Approximate values: calculated results with some random noise added.

The approximate DFT (r2SCAN) data give the interfacial segregation energy (Ge bulk reference) for interstitial F at the Ge/Si(111) interface (1.95×10¹⁴ cm⁻²) (remark: another sort of site lies lower) as about -0.05 eV.
Within the approximate HSE06 (Ansatz, unrelaxed, k points: 2, spin orbit: False) approximation, the E_seg relative to the bulk for sample 23 of the junction between amorphous Ti₀.₅₀Si₀.₅₀ and the underlying Si with one Sn atom in an interstice of the film (site 1, coordination shell of 4 Ti and 5 Si) takes the value about 0.71 eV.
The approximate hybrid DFT (HSE06) prediction for the binding energy Eb (energy cost of separating the pair) for (La_Hf-Y_Hf)⁰ from La_Hf⁰ + Y_Hf⁰ of a defect pair of La substituting for Hf and Y substituting for Hf in ordered Hf₀.₅Zr₀.₅O₂ (No. 7, alloy in an ordered configuration) is 0.92 eV.
Our approximate DFT (r2SCAN) estimate of the binding energy Eb (energy cost of separating the pair) for (Hᵢ-Hᵢ)⁰ from Hᵢ⁻¹ + Hᵢ⁺¹ for a defect pair of a H interstitial and a H interstitial in zincblende ZnTe is 3.0 eV.
The value we adopt for the approximate DFT (r2SCAN) (+1/-1) level relative to the valence band maximum of a defect pair of substitutional Mg and the C self-interstitial in C (No. 227) (remark: Mg_C–C_i(+1) has rearranged away from the named sites) is 2.48 eV.
The approximate DFT (r2SCAN) prediction for the interfacial segregation energy (Si bulk reference) of Tl substituting for Si at the interface between GaP and the Si(001) substrate (0.84×10¹⁴ cm⁻²) is -0.60 eV.
Using approximate DFT (r2SCAN), we find that the E(solute at interface) − E(solute in bulk In₀.₅Ga₀.₅As) for In₀.₅Ga₀.₅As on InP(001) with H incorporated interstitially at the interface (1.43×10¹⁴ cm⁻²) is 0.08 eV.
The (-2/-4) level relative to the valence band maximum obtained with approximate DFT (r2SCAN) for a defect pair of Ga substituting for Hf and Y substituting for Hf in ordered Hf₀.₅Zr₀.₅O₂ (No. 7, alloy in an ordered configuration) (remark: some electrons of Ga_Hf–Y_Hf(-4) may be the host's own; the host may rearrange around Ga_Hf–Y_Hf(-4)) is about 4.8 eV.
If you need the binding energy Eb (energy cost of separating the pair) for neutral defects for As on Si's site next to P on Si's site in α-quartz SiO2 (P3221) (remark: the host may rearrange around As_Si–P_Si(0)), approximate hybrid DFT (HSE06) gives 3.88 eV.
Entry for a Σ3(111) grain boundary in Mo with N for its roomy atom, in a 2-fold cell: approximate r²SCAN (Ansatz, on a learned potential's structure, mesh ang: 32) segregation energy per defect = -1.6 eV.
With the approximate DFT (r2SCAN) functional, the energy at the top of the highest solute-atom jump for diffusion of Hf-site In via Hf vacancies in HfO₂ (No. 14, monoclinic, -5 charge state) (remark: The guest and the vacancy have formal charges of one sign, so they may repel, and be kept together only by the definition) works out to about 0.39 eV.
In the case of substitutional Ge on the Al or Ga site at the Al₀.₂₅Ga₀.₇₅N/GaN(0001) heterointerface (2.85×10¹⁴ cm⁻²), the partition energy in Al₀.₂₅Ga₀.₇₅N relative to GaN from approximate DFT (r2SCAN) is 0.13 eV.
When C on O's site next to Cl on O's site in beta-Ga2O3 (C2/m) is treated with approximate DFT (r2SCAN), the metastable (+4/+3) level relative to the valence band maximum is about 1.4 eV.
At the approximate hybrid DFT (HSE06) level, the binding energy Eb (energy cost of separating the pair) for (Ga_Zr-Ti_Zr)⁺¹ from Ga_Zr⁺¹ + Ti_Zr⁰ for a defect pair of Ga substituting for Zr and Ti substituting for Zr in monoclinic ZrO₂ (No. 14) (remark: the host may rearrange around Ga_Zr–Ti_Zr(+1); the host may rearrange around Ga_Zr(+1)) is 0.3 eV.
Turning to the a-ZrO₂/PtY interface (remark: a learned potential made the glass; doubtful), the approximate r²SCAN with HSE06 band edges φBp amounts to about 4.71 eV.
